Output of a DFT surrogate for possibly hypothetical materials:

Sc2MgHfRh4 (R-3m) by ML-r2SCAN => Young modulus 185 GPa
MnCo5Ir4 (C2/m) by ML-r2SCAN => μ0M 0.875 T
Y2AgIn2 (Pmc2_1) by ML-r2SCAN => cohesive energy with SOC 3.67 eV/atom
interface of In0.875Ga0.125As0.4375P0.5625 with In0.875Al0.0625Ga0.0625P, (110) orientation, at the in-plane lattice constant of InP by ML-HSE06 + spin-orbit coupling => estimated bandgap of In0.875Al0.0625Ga0.0625P 1.43 eV